Estimated by a model fitted to DFT

We ran ML-predicted HSE on a Ta-on-Hf substitution adjacent to N at an interstitial site (Ta(Hf)–N(i)) in ferroelectric orthorhombic hafnium oxide and found that its Eb (Ta(Hf)^5- + N(i)^- ⇌ (Ta(Hf)–N(i))^6-, isolated defects minus complex) is -0.21 eV.